{"compound": "ScSb₃S₆", "space_group": "P2₁/m", "method": "ML-r2SCAN", "elastic stiffness C12 [GPa]": 22}
{"compound": "CaPu(BO₃)₂", "space_group": "R3̄", "method": "ML-r2SCAN", "elastic stiffness C12 [GPa]": 108}
{"compound": "CuTi₃Se₆", "space_group": "R3̄", "method": "ML-r2SCAN", "elastic stiffness C12 [GPa]": 34}
{"compound": "Co₂Zn", "space_group": "P3̄m1", "method": "ML-r2SCAN", "elastic stiffness C12 [GPa]": 128}
{"compound": "La₄Si₄NiPt₄Rh₃", "space_group": "P4̄m2", "method": "ML-r2SCAN", "elastic stiffness C12 [GPa]": 102}
{"compound": "CuBa2Ti3O8", "space_group": "R3m", "method": "ML-r²SCAN+U", "elastic stiffness C12 [GPa]": 103}
{"compound": "La₄Sr₃", "space_group": "I4/mmm", "method": "ML-r2SCAN", "elastic stiffness C12 [GPa]": 6}
{"compound": "TaW₂B₆", "space_group": "Pmm2", "method": "ML-r2SCAN", "elastic stiffness C12 [GPa]": 176}
{"compound": "Ta₃HgN₂", "space_group": "I4/mmm", "method": "ML-r2SCAN", "elastic stiffness C12 [GPa]": 174}
{"compound": "ScZn", "space_group": "Pm-3m", "method": "ML-r2SCAN", "elastic stiffness C12 [GPa]": 65}
{"compound": "Hf6Sn2Si", "space_group": "P-62m", "method": "ML-r2SCAN", "elastic stiffness C12 [GPa]": 83}
{"compound": "Ba₂MgSi₃Ge₄", "space_group": "P4̄m2", "method": "ML-r2SCAN", "elastic stiffness C12 [GPa]": 45}